Properties predicted by machine learning for real and hypothetical materials (not first-principles results):

When Zn(0001) on a γ-LiAlO2-structured LiAlO2(100) substrate is calculated with ML-r2SCAN+rVV10 (remark: this method failed a lab check), the work of separation is 0.40 J/m2.
We ran ML-r2SCAN+rVV10 on La(001) on a zircon-structured YVO4(100) substrate (remark: this method failed a lab check) and found that its work of separation is 1.66 J/m2.
We ran ML-r2SCAN+rVV10 on Ga(010) on MgO(001) (rock salt structure) (remark: this method failed a lab check) and found that its work of separation is 0.39 J/m2.
We ran ML-r2SCAN+rVV10 on Ni(001) on BaO-ended BaTiO3(001) (cubic perovskite structure) (remark: this method failed a lab check) and found that its work of separation is 0.91 J/m2.